Machine-learning estimates for known or invented materials (not first-principles results):

The (102) surface of CdGa2SnAs4 in I-42m was studied in ML-r²SCAN+rVV10, where its work function equals 4.78 eV.